# Output of a DFT surrogate for known or invented materials (not calculations)

ML-r²SCAN+rVV10 gives BaAl₂O₄ in P4/nbm (remark: without LO-TO splitting) a highest zone-center phonon of 898 cm-1.
ML-r²SCAN+U predicts that BaHgFeF7 in Cc (remark: without LO-TO splitting) has a highest zone-center phonon of 538 cm-1.
ML-r²SCAN0 gives Ra2GeO4 in I4/mmm (remark: without LO-TO splitting) a highest zone-center phonon of 536 cm-1.
ML-r²SCAN gives In₂AlCrSe₆ in C2/c (remark: without LO-TO splitting) a highest zone-center phonon of 309 cm-1.
ML-r²SCAN+rVV10 gives Ge(MoO4)2 in C2/m (remark: without LO-TO splitting) a highest zone-center phonon of 1003 cm-1.
ML-r²SCAN gives SrCaZr₂O₆ in Cmmm (remark: without LO-TO splitting) a highest zone-center phonon of 783 cm-1.
ML-r²SCAN gives BaCa2LaNi3 in I4/mcm (remark: without LO-TO splitting) a highest zone-center phonon of 209 cm-1.
ML-r²SCAN predicts that Li2Ga2SnS6 in Pc (remark: without LO-TO splitting) has a highest zone-center phonon of 415 cm-1.